Neural-network predictions

Calculations on Bi₂Se₃ monolayer/Co(10-10) with ML-r2SCAN+rVV10 with HSE06 band edges (remark: this method failed a lab check) yield an n-type Schottky barrier of -0.6 eV. With ML-r2SCAN+rVV10 with HSE06 band edges, we obtain for monolayer WSSe (S side down) on graphite (remark: this method failed a lab check) an n-type Schottky barrier of 0.5 eV.